Machine-learning estimates, not calculations

[estimated r2SCAN+rVV10] RuB₂ (110)–Pd (001) interface (remark: this method has passed no lab check, and failed one on pairs that react): work of separation W_sep = 4.33 J m⁻²
[estimated r2SCAN+rVV10] Ti (0001)/NiSb (10-11): work of separation W_sep = 3.67 J m⁻²
[estimated r2SCAN+rVV10] MoB₂ (01-12)/Po (100): work of separation W_sep = 1.59 J m⁻²
[estimated r2SCAN+rVV10] Y₂BiO₂ (103)/CrO₂ (100): work of separation W_sep = 2.12 J m⁻²
[estimated r2SCAN+rVV10] W-terminated WC (0001)–CuPd (110) interface (remark: this method has passed no lab check, and failed one on pairs that react): work of separation W_sep = 4.57 J m⁻²
[estimated r2SCAN+rVV10] Au (111)/RuAl (111): work of separation W_sep = 3.24 J m⁻²
[estimated r2SCAN+rVV10] Y₃Ge₅ (010)/HoAs (100): work of separation W_sep = 1.16 J m⁻²
[estimated r2SCAN+rVV10] Pm-3m MgAu(110) on P41212 Ti5Si4(101): work of separation W_sep = 2.29 J m⁻²
[estimated r2SCAN+rVV10] Pm-3m AuZn(110) on P6/mmm YSi2(10-11): work of separation W_sep = 1.92 J m⁻²
[estimated r2SCAN+rVV10] YCo₅ (10-10)/TbHg (110): work of separation W_sep = 3.27 J m⁻²
[estimated r2SCAN+rVV10] Pt₃Si (110)/RbF (100) (remark: this method failed a lab check: work of separation): work of separation W_sep = 0.47 J m⁻²
[estimated r2SCAN+rVV10] PdSi (101)/In (101): work of separation W_sep = 1.69 J m⁻²